According to ML-r²SCAN, orthorhombic Ta3NiN [Cmcm, no. 63] has a bare Drude plasma energy of 3.32 eV.
At the ML-r²SCAN level, orthorhombic W3Rh5 [Amm2, no. 38] shows a bare Drude plasma energy of 4.18 eV.
According to ML-r²SCAN, Mn7Ni8Be [Pm-3m] has a bare Drude plasma energy of 5.58 eV.
According to ML-r²SCAN, CaMg21Ga3Cu3 [I4mm] has a bare Drude plasma energy of 4.25 eV.
According to ML-r²SCAN, LaNiRhGa2 [P4/nmm] has a bare Drude plasma energy of 3.82 eV.
At the ML-r²SCAN level, monoclinic TaTiSi [C2/m, no. 12] shows a bare Drude plasma energy of 3.34 eV.
At the ML-r²SCAN level, Ni2PdAu [F-43m] shows a bare Drude plasma energy of 5.80 eV.
According to ML-r²SCAN, rhombohedral Ba2Pd6SiY [R-3m, no. 166] has a bare Drude plasma energy of 2.73 eV.
At the ML-r²SCAN level, tetragonal Ba2Ni3Ge2 [I4/mcm, no. 140] shows a bare Drude plasma energy of 2.95 eV.
At the ML-r²SCAN level, Y4PdAu2 [R-3m] shows a bare Drude plasma energy of 3.33 eV.
According to ML-r²SCAN, hexagonal BaCaMg13Cu13 [P-62m, no. 189] has a bare Drude plasma energy of 4.51 eV.
According to ML-r²SCAN, trigonal LaZr3Ta6Zn7Co2 [P-31m, no. 162] has a bare Drude plasma energy of 2.41 eV.
At the ML-r²SCAN level, BaMg4Zn4 [P42/nmc] shows a bare Drude plasma energy of 3.89 eV.
At the ML-r²SCAN level, rhombohedral Zr2MgCu3 [R-3m, no. 166] shows a bare Drude plasma energy of 3.79 eV.
At the ML-r²SCAN level, trigonal CaYPd2Cu2 [P-3m1, no. 164] shows a bare Drude plasma energy of 4.70 eV.
At the ML-r²SCAN level, cubic In3Ti2Al18 [Fd-3m, no. 227] shows a bare Drude plasma energy of 2.91 eV.
At the ML-r²SCAN level, orthorhombic Ti3MnB4 [Pmmm, no. 47] shows a bare Drude plasma energy of 3.18 eV.
At the ML-r2SCAN+rVV10 level, triclinic Cr5SnBi4 [P-1, no. 2] shows a bare Drude plasma energy of 3.01 eV.
At the ML-r²SCAN level, rhombohedral BaPt6Ga [R-3m, no. 166] shows a bare Drude plasma energy of 3.32 eV.
According to ML-r²SCAN, hexagonal Cu2V3Rh [P63/mmc, no. 194] has a bare Drude plasma energy of 2.94 eV.
At the ML-r²SCAN level, hexagonal Hf3RhGa3Si2 [P-62m, no. 189] shows a bare Drude plasma energy of 3.14 eV.
At the ML-r²SCAN level, tetragonal VCoSn6 [P4/mmm, no. 123] shows a bare Drude plasma energy of 3.07 eV.
According to ML-r2SCAN+rVV10, Ba3In4Bi2 [C2/m] has a bare Drude plasma energy of 1.69 eV.
At the ML-r²SCAN level, Cu5PdZn2 [I4/mcm] shows a bare Drude plasma energy of 7.12 eV.